Estimated by a model fitted to DFT

estimated HSE predicts that a complex of Li in an interstitial position and Cd at the In position (Li_i–Cd_In) in indium phosphide has a binding energy for neutral defects (positive = bound) of 1.78 eV.
ML-predicted HSE predicts that a complex of Ni in an interstitial position and Ta at the Si position (Ni_i–Ta_Si) in disilicon dinitride oxide (Cmc2_1) (remark: shallow levels aren't counted) has a (+2/+1) thermodynamic transition level above the valence band edge of 1.3 eV.
surrogate HSE predicts that a complex of F in an interstitial position and Sn at the In position (F_i–Sn_In) in CuAu-I ordered In0.5Ga0.5As (P-4m2) (an ordered alloy) has a binding energy for Sn_In^+1 + F_i^-1 ⇌ (Sn_In–F_i)^0 (positive = bound) of 0.36 eV.
ML-HSE predicts that a complex of Na at the Ge position and Ga at the Ge position (Na_Ge–Ga_Ge) in argutite (germanium dioxide) has a binding energy for neutral defects (positive = bound) of 1.05 eV.
estimated HSE gives B on Zn's site next to interstitial Cu in zinc-blende ZnSe (F-43m) a binding energy for B_Zn^+1 + Cu_i^+1 ⇌ (B_Zn–Cu_i)^+2 (positive = bound) of -0.07 eV.
ML-HSE gives a complex of a Ga interstitial and Zr at the Ga position (Ga_i–Zr_Ga) in gallium nitride a binding energy for Zr_Ga^+1 + Ga_i^+3 ⇌ (Zr_Ga–Ga_i)^+4 (positive = bound) of -0.98 eV.
ML-predicted HSE gives a complex of Sn at the Al position and K at the Al position (Sn_Al–K_Al) in corundum (alumina) a binding energy for neutral defects (positive = bound) of 5.14 eV.
ML-HSE predicts that a complex of Ge at the Si position and Br at the N position (Ge_Si–Br_N) in β-silicon nitride (P6_3/m) has a binding energy for neutral defects (positive = bound) of 1.51 eV.
ML-r²SCAN predicts that Se migration by the vacancy mechanism in CaF2 (Fm-3m) (fluorite-type, on F's site, paired with a vacancy of F, charge 0) has a migration barrier of 1.9 eV.
ML-predicted r²SCAN gives Pd_i migration in hafnium oxide (P2_1/c) (monoclinic, 2+ charge state) a migration barrier of 3.7 eV.
ML-predicted r²SCAN predicts that Mg migration by the interstitial mechanism in Si (Fd-3m) (diamond-cubic, charge 0) has a migration barrier of 1.29 eV.
estimated HSE predicts that a complex of P at the Te position and Ga at the Zn position (P_Te–Ga_Zn) in zinc telluride has a binding energy for Ga_Zn^+1 + P_Te^-1 ⇌ (Ga_Zn–P_Te)^0 (positive = bound) of 0.64 eV.
ML-r²SCAN gives Be_i migration in lithium tantalate (R3c) (rhombohedral, 2+ charge state) a migration barrier of 0.95 eV.
estimated HSE predicts that F on O's site next to interstitial K in α-quartz SiO2 (P3221) (remark: shallow levels aren't counted) has a (0/-2) thermodynamic transition level above the valence band edge of 7.47 eV.
estimated HSE gives Al on Ge's site next to Zn on Ge's site in diamond-cubic Ge (Fd-3m) (remark: shallow levels aren't counted) a (-2/-3) thermodynamic transition level above the valence band edge of 0.52 eV.
ML-estimated HSE predicts that a complex of Cu in an interstitial position and Zr at the B position (Cu_i–Zr_B) in hexagonal boron nitride (remark: shallow levels aren't counted) has a (+3/+2) thermodynamic transition level above the valence band edge of 0.04 eV.
ML-predicted HSE gives a complex of a La interstitial and Zn at the La position (La_i–Zn_La) in hexagonal lanthanum oxide (P-3m1) a binding energy for neutral defects (positive = bound) of 6 eV.
ML-predicted HSE predicts that a complex of Co in an interstitial position and Sn at the Ga position (Co_i–Sn_Ga) in gallium arsenide has a binding energy for Sn_Ga^+1 + Co_i^+1 + 2 e⁻ ⇌ (Sn_Ga–Co_i)^0 (positive = bound) of -0.15 eV.
ML-predicted HSE predicts that Lu on Zr's site next to interstitial F in HfZrO4 (Pc) (an ordered alloy) (remark: shallow levels aren't counted) has a (+1/0) thermodynamic transition level above the valence band edge of 0.73 eV.
surrogate HSE predicts that a complex of C at the N position and As at the N position (C_N–As_N) in aluminum nitride has a binding energy for As_N^0 + C_N^-1 ⇌ (As_N–C_N)^-1 (positive = bound) of 0.11 eV.
estimated HSE predicts that a complex of Ni in an interstitial position and Ba at the Ti position (Ni_i–Ba_Ti) in anatase titanium dioxide has a binding energy for Fermi level at the host's own trapped hole's level (positive = bound) of -0.24 eV.
ML-estimated HSE predicts that a complex of a Zn interstitial and F at the O position (Zn_i–F_O) in zinc oxide has a binding energy for neutral defects (positive = bound) of -0.36 eV.
ML-r²SCAN predicts that the Mg–vacancy pair moving on the Ag sublattice in silver has a migration barrier of 0.56 eV.
estimated HSE gives In migration by the interstitial mechanism in MoS2 (P63/mmc) (bulk 2H, charge +3) a migration barrier of 1.31 eV.
surrogate HSE gives Mg on Sc's site next to Y on Sc's site in cubic Sc2O3 (Ia-3) a binding energy for Mg_Sc^0 + Y_Sc^0 ⇌ (Mg_Sc–Y_Sc)^0 (positive = bound) of 0.15 eV.
surrogate HSE predicts that a complex of N in an interstitial position and B at the C position (N_i–B_C) in 4H-silicon carbide (remark: shallow levels aren't counted) has a (+1/0) thermodynamic transition level above the valence band edge of 1.32 eV.
ML-predicted r²SCAN gives the O–vacancy pair moving on the As sublattice in aluminum arsenide (2- charge state) a migration barrier of 2.69 eV.
ML-HSE gives a complex of N at the O position and B at the In position (N_O–B_In) in bixbyite indium oxide a binding energy for B_In^0 + N_O^-1 ⇌ (B_In–N_O)^-1 (positive = bound) of 0.28 eV.
surrogate r²SCAN gives Co_i migration in cuprous oxide (Pn-3m) (cuprite, 2+ charge state) a migration barrier of 0.55 eV.
ML-estimated HSE predicts that a complex of Co in an interstitial position and Nb at the Be position (Co_i–Nb_Be) in wurtzite beryllium oxide has a binding energy for Nb_Be^+1 + Co_i^+1 ⇌ (Nb_Be–Co_i)^+2 (positive = bound) of -0.15 eV.
ML-estimated HSE predicts that Cr migration by the interstitial mechanism in ZrO2 (P42/nmc) (tetragonal, charge +3) has a migration barrier of 2.01 eV.
ML-predicted HSE gives Na on Mg's site next to interstitial C in MgO (Fm-3m) (remark: shallow levels aren't counted) a (+3/+1) thermodynamic transition level above the valence band edge of 2.02 eV.